potassium plutonium bromide (K2PuBr6) (C2/m) by ML-DFT-HSE06 => estimated least direct gap 2.21 eV